Machine-learning estimates, not calculations

When the first-neighbour pair formed by the Cu interstitial and Sb occupying one B site in cubic BN is calculated with estimated HSE06 (remark: shallow levels aren't counted), the 0/-1 thermodynamic level (from VBM) is 4.77 eV.

When the Zn_Si-Co_i complex in 4H-SiC is calculated with ML-estimated HSE06 (remark: shallow levels aren't counted), the 0/-1 transition level relative to the CBM (downward) is 1.57 eV.

We ran ML-predicted r2SCAN on sulfur hopping via vacancies in CdTe (F-43m) (zinc-blende, on Te's site, paired with a vacancy of Te, charge +2) and found that its hopping barrier for long-range diffusion is 1.15 eV.

We ran surrogate HSE06 on the C-on-O substitution with a single Zn atom replacing Zr as its nearest neighbour in HfZrO4 (Pc) (an ordered alloy) (remark: shallow levels aren't counted) and found that its 0/-4 ionization level above the VBM is 3.7 eV.

We ran ML-HSE06 on B on Si's site next to Pd on Si's site in silicon and found that its fixed-charge binding energy (q = +1) is 0.71 eV.

When substitutional W on the Hf site directly beside a single La atom replacing Hf in polar orthorhombic HfO2 is calculated with estimated HSE06 (remark: shallow levels aren't counted), the energy of the -4/-5 transition below the conduction band bottom is 0.56 eV.

When Ru migration by the interstitial mechanism in GaN (P63mc) (wurtzite, charge +1) is calculated with ML-estimated r2SCAN, the long-range migration barrier is 1.22 eV.

When Nb on the Al sublattice adjacent to the Na interstitial in theta-Al2O3 (C2/m) is calculated with ML-HSE06, the binding energy (positive if they attract) (Nb_Al(-1) + Na_i(+1) → Nb_Al–Na_i(0)) is 1.06 eV.

When a complex of Ag substituting for Ge and In substituting for Ge in Ge-I is calculated with ML-HSE06, the binding energy with the Fermi level at mid-gap is 0.42 eV.

When the Fe_Zn-V_Zn pair [0] in zinc-blende ZnTe is calculated with ML-predicted HSE06, the migration barrier is 1.45 eV.

When S substituting for O next to an interstitial F atom in bixbyite In2O3 is calculated with ML-HSE06 (remark: shallow levels aren't counted), the thermodynamic +3/+1 level above the valence band is 1.04 eV.

We ran ML-predicted HSE06 on one N atom in an interstitial position next to the Cu interstitial in monoclinic ZrO2 (P21/c) and found that its binding energy (positive if they attract) (Cu_i(+1) + N_i(+1) → Cu_i–N_i(+2)) is 0.49 eV.

When B at a site normally held by Zn and the Zn monovacancy side by side in zinc-blende ZnSe (F-43m) is calculated with ML-estimated HSE06, the binding energy with pair and constituents neutral is 2.53 eV.

We ran surrogate HSE06 on the P_Ga-Sn_Ga pair in β-Ga2O3 and found that its complex binding energy with E_F at the conduction band's bottom is 0.24 eV.

When the nearest-neighbour configuration of N substituting for Ge and the B_Si substitutional defect in SiGe, ordered as zinc blende (the real alloy is random) is calculated with surrogate HSE06, the neutral binding energy is 0.76 eV.

When a single Sb atom replacing In directly beside a vacancy on the In sublattice in crystalline InGaZnO4, with Ga and Zn ordered in rows is calculated with ML-HSE06 (remark: shallow levels aren't counted), the thermodynamic charge transition level (0/-1) from the valence band is 1.02 eV.

When a single H interstitial and interstitial Cu side by side in hafnon, HfSiO4 is calculated with ML-predicted HSE06 (remark: shallow levels aren't counted), the depth of the +3/+2 level below the CBM is 5.54 eV.

We ran surrogate HSE06 on one Mg atom in place of a host Si atom paired with Lu on the Si sublattice at nearest-neighbour distance in α-quartz SiO2 (P3221) and found that its pair binding energy at total charge -3 is -1.81 eV.

We ran estimated HSE06 on the first-neighbour pair formed by Ti occupying one Sn site and P occupying one O site in α-SnO (remark: shallow levels aren't counted) and found that its 0/-1 level, VBM-referenced is 0.29 eV.

When Sc in place of one Be atom beside substitutional Ga on the Be sublattice in wurtzite BeO (P63mc) is calculated with estimated HSE06, the binding energy (positive if they attract) (Ga_Be(-1) + Sc_Be(+1) → Ga_Be–Sc_Be(0)) is 1.59 eV.

We ran surrogate HSE06 on an antimony atom occupying a silicon site beside a lithium atom occupying a silicon site in β-Si3N4 (P63/m) and found that its association energy for Li_Si(-1) + Sb_Si(+1) → Li_Si–Sb_Si(0) is 1.23 eV.

When the nearest-neighbour pair of a single Nb atom replacing C and the Be_i defect in diamond is calculated with estimated HSE06 (remark: shallow levels aren't counted), the ε(+2/+1) above the valence band maximum is 1.58 eV.

When a complex of Mg at a site normally held by Ge and interstitial Cl at nearest-neighbour separation in rutile GeO2 is calculated with estimated HSE06, the complex binding energy for total charge +1 is 1.69 eV.

When the first-neighbour pair formed by Sc occupying one W site and P substituting for Se in 2H-WSe2 is calculated with surrogate HSE06 (remark: shallow levels aren't counted), the transition level above valence band (0/-1) is 0.64 eV.

When the 1NN complex of the Ga monovacancy with the Ga vacancy in zinc-blende GaP is calculated with ML-HSE06, the pair binding energy (v_Ga(-2) + v_Ga(-1) → v_Ga–v_Ga(-3)) is 0.28 eV.

We ran estimated r2SCAN on Cl on the O site paired with a O vacancy carrying total charge +3 in ZrSiO4 (zircon-type) and found that its migration barrier is 2.72 eV.

We ran ML-predicted HSE06 on a complex of Ti substituting for In and a vacant In site at nearest-neighbour separation in zinc-blende InP and found that its binding energy (positive if they attract) (between neutral defects) is 0.96 eV.

When the Ca_Sn-Sb_Sn complex in rutile SnO2 is calculated with ML-predicted HSE06, the binding energy with the Fermi level at the valence band's top is -0.05 eV.

When the Al_Zn-La_Zn complex in wurtzite ZnO is calculated with surrogate HSE06, the binding energy when E_F lies at the valence band's top is -0.38 eV.

When Mg on Al's site next to interstitial Co in wurtzite AlN is calculated with estimated HSE06 (remark: shallow levels aren't counted), the distance of the +2/+1 level below the conduction band is 4.93 eV.

We ran ML-predicted HSE06 on the Li-on-Ti substitution in the first coordination shell of Sb on the Ti sublattice in anatase TiO2 and found that its energy released by the reaction Li_Ti(-1) + Sb_Ti(+1) → Li_Ti–Sb_Ti(0) is 0.28 eV.

When the Li_i defect with N at an interstitial site as its nearest neighbour in fluorite CaF2 is calculated with ML-predicted HSE06, the binding energy of the complex formed via Li_i(+1) + N_i(0) → Li_i–N_i(+1) is 0.2 eV.